# Learned estimates of DFT results (not calculations)

Crystal  Symmetry  Case  Method  Remark  Result
HoAl₄B  #191  -  ML-r2SCAN  -  compression modulus 99 GPa
interface of InGaSb (In fraction 0.3125) with Si, (001) orientation, at the in-plane lattice constant of Al₀.₇₅Ga₀.₂₅As₀.₁₈₇₅Sb₀.₈₁₂₅  -  -  ML-HSE06 + spin-orbit coupling  this method failed a lab check  CBM of Si relative to In₀.₃₁₂₅Ga₀.₆₈₇₅Sb -0.81 eV
Li₂Zr₃O₇  #11  -  ML-r2SCAN  -  electron effective mass m* 1.74 m_0
cubic Ca(111)/tetragonal PbF₄(001) contact  -  -  ML-r2SCAN+rVV10 with HSE06 band edges  this method failed a lab check  Ec − EF at the interface -0.01 eV
Y₀.₅₄P₀.₄₆O₀.₆₂N₀.₈₉ glass  -  -  ML-r2SCAN+rVV10  a learned potential made the glass  density ρ 4.35 g/cm3
ZnInPSe  R-3  Se migration by the interstitial mechanism, path: the easiest  ML-HSE06 on a learned potential's paths  -  migration barrier Em 0.68 eV
NiTe₂/ML PdSe₂ contact  -  -  ML-r2SCAN+rVV10  -  unrelaxed interfacial cleavage energy 0.32 J/m²
Al₇NiGe₃HCO₁₅  #4  -  ML-r2SCAN  -  formation energy per atom -2.45 eV atom⁻¹
interface of La₀.₅Bi₀.₅InO₃ with KNbO₃, (001) orientation, at the in-plane lattice constant of CaSnO₃  -  -  an ML model of a dielectric-dependent hybrid + spin-orbit coupling  this method failed a lab check  VBM of La₀.₅Bi₀.₅InO₃ relative to KNbO₃ 0.79 eV
FeSbO₄  #62  -  ML-r2SCAN+U and HSE06  -  static k value 13.0
YNi/AlGaAs₂(001) interface  -  -  ML-r2SCAN  -  energy per unit interface area -1.13 J/m²
a-Al₂O₃ with a MgTc overlayer  -  -  ML-r2SCAN  a learned potential made the glass; this method failed a lab check  effective work function (EWF) 3.38 eV
amorphous Ge27Ag19Te54  -  -  ML-r2SCAN  a learned potential made the glass  εs 29.3
InPdSi₃  #107  -  ML-r2SCAN  -  electrical resistivity at 300 K 20.1 μΩ·cm
MgZnTe2  R3m  neutral Te vacancy, Te-rich  ML-r2SCAN+rVV10  -  defect formation energy 3.48 eV
BaSnP₂  #122  (102) surface  ML-r2SCAN+rVV10  -  VBM depth below vacuum 4.09 eV